* NaTcP2 (Cmce, No. 64): ML-r2SCAN+rVV10 states at Fermi level 0.309 per eV per atom
* La2Ir3Rh (P-62m, No. 189): ML-r2SCAN cohesive energy 6.53 eV/atom
* CsSrIn3Co (Cmmm): ML-r2SCAN colour CIELAB (L*) 76.4
* La3Hf2In8Bi3 (Pm, No. 6): ML-r2SCAN wavelength (dip in reflectance) 498 nm